Estimates, from a fitted model

# ML-estimated thermal conductivity [W/(m K)]
PCrS: 8.2
Zr0.8Ti0.2CoSi: 5.0
Zr1.0864Rh0.0336Co0.98P0.9: 7.0
Mg2Sn0.5Si0.5: 4.13
Li4CuMo3O12 (P-1): 2.29
K0.99Rb0.01F: 5.5
CrAs0.96Sb0.04: 4.45
Sr4GdB3O10: 1.53
Ca2SeI2: 1.81
InSnTe3: 0.56
K2GaLuF8: 2.03
BaMg12Se2S11: 2.11
YbZn2Bi2: 1.92
Al0.88In0.12P: 17.0
PrZn3As3: 2.23
Li3GaPd3: 74